Surrogate-model predictions

Ca on Al's site next to interstitial F in alpha-Al2O3 (space group R-3c) was studied in ML-predicted DFT-HSE06 (remark: shallow levels aren't counted), where its double acceptor level (-/2-) above Ev equals 2.47 eV.

A pair made of an interstitial cobalt atom and a carbon dopant on a zirconium site in monoclinic zirconium(IV) oxide (space group P2₁/c) was studied in ML-DFT-HSE06, where its complex binding energy for C_Zr′′ + Coᵢ• ⇌ (C_Zr-Coᵢ)′ (positive = bound) equals 2.54 eV.

Within ML-DFT-HSE06, B on Ge's site next to interstitial Fe in zinc-blende SiGe (space group F-43m) (an ordered alloy) (remark: shallow levels aren't counted) is found to have an acceptor level (0/-) above Ev of 0.92 eV.

Within ML-predicted DFT-HSE06, a pair made of a titanium dopant on a boron site and an aluminum dopant on a boron site in cubic boron monoarsenide is found to have a complex binding energy for neutral defects (positive = bound) of 0.02 eV.

A pair made of a tungsten dopant on a calcium site and a sulfur dopant on a fluorine site in alpha-calcium difluoride was studied in ML-estimated DFT-HSE06, where its complex binding energy for EF at midgap (positive = bound) equals 2.72 eV.

A pair made of an interstitial nickel atom and a chlorine dopant on a carbon site in 4H-carborundum was studied in ML-estimated DFT-HSE06, where its complex binding energy for Cl_C′ + Niᵢ× ⇌ (Cl_C-Niᵢ)′ (positive = bound) equals 1.12 eV.

Within estimated DFT-r2SCAN, manganese interstitial migration in polar orthorhombic hafnium(IV) oxide (space group Pca2₁) (charge state +2) is found to have a migration barrier of 2.76 eV.

Within surrogate DFT-HSE06, a pair made of an interstitial chlorine atom and an antimony dopant on a germanium site in argutite (germanium(IV) oxide) (remark: shallow levels aren't counted) is found to have a transition level (2+/0) above Ev of 2.54 eV.

Within ML-DFT-HSE06, a pair made of an interstitial vanadium atom and an interstitial copper atom in diamond-cubic germanium is found to have a complex binding energy for neutral defects (positive = bound) of 0.59 eV.

A pair made of a substitutional silicon dopant and a substitutional chlorine dopant in cubic diamond (carbon) was studied in ML-predicted DFT-HSE06 (remark: shallow levels aren't counted), where its double donor level (2+/+) above Ev equals 2.08 eV.

A pair made of an interstitial fluorine atom and an interstitial copper atom in wurtzite zinc monoxide (space group P6₃mc) was studied in ML-predicted DFT-HSE06 (remark: shallow levels aren't counted), where its donor level (+/0) above Ev equals 1.41 eV.

A pair made of a nitrogen dopant on an oxygen site and a barium dopant on a titanium site in anatase titanium(IV) oxide (space group I4₁/amd) was studied in ML-DFT-HSE06, where its complex binding energy for Ba_Ti× + N_O••••• ⇌ (Ba_Ti-N_O)••••• (positive = bound) equals 1.8 eV.